Compound; Theory; Remark; Schottky barrier height for electrons [eV]
Nb6C5 on Si(001), with segregated F; ML-r2SCAN with HSE06 band edges; this method failed a lab check; 0.39
ZnS(110) contacted by TiPt₈; ML-r2SCAN with HSE06 band edges; this method failed a lab check; 1.47
GaAs(001) contacted by MoRh₃; ML-r2SCAN with HSE06 band edges; this method failed a lab check; 0.69
Sc5Si3 on N-terminated diamond(001); ML-r2SCAN with HSE06 band edges; this method failed a lab check; 3.47
H-terminated diamond(111) contacted by RhSn₂; ML-r2SCAN with HSE06 band edges; this method failed a lab check; 4.82
Ag3In on AlAs(001); ML-r2SCAN with HSE06 band edges; this method failed a lab check; 1.11
VPt on ZnTe(001); ML-r2SCAN with HSE06 band edges; this method failed a lab check; 1.45
diamond(110) contacted by GdSi; ML-r2SCAN with HSE06 band edges; "this method failed a lab check; 4f levels left out"; 4.16
Ru on F-terminated diamond(110); ML-r2SCAN with HSE06 band edges; this method failed a lab check; 1.27
Rh2Si on O-terminated diamond(111); ML-r2SCAN with HSE06 band edges; this method failed a lab check; 3.53
AlGaN₂(000-1) contacted by VSb₂; ML-r2SCAN with HSE06 band edges; this method failed a lab check; 1.93
Pd2B on 6H-SiC(0001); ML-r2SCAN with HSE06 band edges; this method failed a lab check; 1.32
ZnSe(001) contacted by ZrIr₃; ML-r2SCAN with HSE06 band edges; this method failed a lab check; 1.13
ZnO(10-10) contacted by Cr₃Si; ML-r2SCAN with HSE06 band edges; this method failed a lab check; -0.04
AlGaSb₂(001) contacted by OsB₂; ML-r2SCAN with HSE06 band edges; this method failed a lab check; 0.38
Si(110) contacted by Sc₅Si₃, with Ge segregated at the interface; ML-r2SCAN with HSE06 band edges; this method failed a lab check; 0.25